{"formula": "Bi6AtO12", "sg": "R-3", "xc": "ML-r2SCAN+rVV10", "cohesive energy [eV/atom]": 3.76}
{"formula": "MnO₅S₂", "sg": "Pbcn", "xc": "ML-r2SCAN+U", "isochoric specific heat at 298 K [J/(g K)]": 0.698}